Surrogate-model predictions for known or invented materials (not calculations):

compound & symmetry & functional & energy spacing of the two uppermost valence bands [eV] \\
\hline
hexagonal ordered Ba$_{0.4}$Sr$_{0.6}$PtS$_{3}$ & P6$_{3}$/mmc, #194 & ML-r2SCAN & 0.002 \\